# Learned estimates of DFT results for possibly hypothetical materials (not first-principles results)

ML-DFT-r2SCAN run on (Yb,Na)Ox-inserted amorphous SiO2/HfO2 (inserted cations: 75% Yb, 25% Na) (remark: a learned potential made the glass; this method failed a lab check; the HfO2 is largely crystalline) finished: threshold shift = -0.715 V
ML-DFT-r2SCAN run on (Nb,Ag)Ox-inserted amorphous SiO2/HfO2 (inserted cations: 75% Nb, 25% Ag) (remark: a learned potential made the glass; this method failed a lab check; the HfO2 is largely crystalline) finished: threshold shift = -0.443 V
ML-DFT-r2SCAN run on (Ba,V)Ox-inserted amorphous SiO2/HfO2 (inserted cations: 50% Ba, 50% V) (remark: a learned potential made the glass; this method failed a lab check; the HfO2 is largely crystalline) finished: threshold shift = -0.775 V
ML-DFT-r2SCAN run on amorphous SiO2/HfO2 with an oxide layer of 50% P and 50% Na (remark: a learned potential made the glass; this method failed a lab check; the HfO2 is largely crystalline) finished: threshold shift = -0.994 V
ML-DFT-r2SCAN run on (Tc,Mg)Ox-inserted amorphous SiO2/HfO2 (inserted cations: 75% Tc, 25% Mg) (remark: a learned potential made the glass; this method failed a lab check; the HfO2 is largely crystalline) finished: threshold shift = -0.256 V
ML-DFT-r2SCAN run on (In,Na)Ox-inserted amorphous SiO2/HfO2 (inserted cations: 50% In, 50% Na) (remark: a learned potential made the glass; this method failed a lab check; the HfO2 is largely crystalline) finished: threshold shift = -0.976 V
ML-DFT-r2SCAN run on (Pm,Pb)Ox-inserted amorphous SiO2/HfO2 (inserted cations: 75% Pm, 25% Pb) (remark: a learned potential made the glass; this method failed a lab check; the HfO2 is largely crystalline) finished: threshold shift = -0.669 V
ML-DFT-r2SCAN run on (Cs,Pr)Ox-inserted amorphous SiO2/HfO2 (inserted cations: 75% Cs, 25% Pr) (remark: a learned potential made the glass; this method failed a lab check; the HfO2 is largely crystalline) finished: threshold shift = -1.847 V
ML-DFT-r2SCAN run on amorphous SiO2/HfO2 with an oxide layer of 75% La and 25% Sn (remark: a learned potential made the glass; this method failed a lab check; the HfO2 is largely crystalline) finished: threshold shift = -0.525 V
ML-DFT-r2SCAN run on amorphous SiO2–HfO2 dielectric stack incorporating an interlayer of silver oxide (remark: a learned potential made the glass; this method failed a lab check; the HfO2 is largely crystalline) finished: threshold shift = -0.945 V
ML-DFT-r2SCAN run on (Gd,Mg)Ox-inserted amorphous SiO2/HfO2 (inserted cations: 50% Gd, 50% Mg) (remark: a learned potential made the glass; this method failed a lab check; the HfO2 is largely crystalline) finished: threshold shift = -0.408 V
ML-DFT-r2SCAN run on (Rb,Ta)Ox-inserted amorphous SiO2/HfO2 (inserted cations: 75% Rb, 25% Ta) (remark: a learned potential made the glass; this method failed a lab check; the HfO2 is largely crystalline) finished: threshold shift = -1.589 V
ML-DFT-r2SCAN run on amorphous SiO2/HfO2 interface with 10.9×10¹⁴ promethium atoms per cm² added as an oxide layer (remark: a learned potential made the glass; this method failed a lab check; the HfO2 is largely crystalline) finished: threshold shift = -0.546 V
ML-DFT-r2SCAN run on (Ac,Bi)Ox-inserted amorphous SiO2/HfO2 (inserted cations: 75% Ac, 25% Bi) (remark: a learned potential made the glass; this method failed a lab check; the HfO2 is largely crystalline) finished: threshold shift = -0.742 V
ML-DFT-r2SCAN run on (V,Tb)Ox-inserted amorphous SiO2/HfO2 (inserted cations: 75% V, 25% Tb) (remark: a learned potential made the glass; this method failed a lab check; the HfO2 is largely crystalline) finished: threshold shift = -0.222 V
ML-DFT-r2SCAN run on amorphous SiO2/HfO2 with an oxide layer of 75% Ce and 25% Sr (remark: a learned potential made the glass; this method failed a lab check; the HfO2 is largely crystalline) finished: threshold shift = -0.592 V